Estimates, from a fitted model

> what's the room-temperature ML-estimated highest optical mode frequency of Cl6Rb2S (No. 225)?
368 cm⁻¹